Surrogate-model predictions

crystal & theory & work of separation per unit area [J m⁻²] \\
\hline
BaS (100) (Fm3̄m)/BaTiF₆ (101̄0) (R3̄m) interface & ML-estimated r2SCAN+rVV10 & 0.3 \\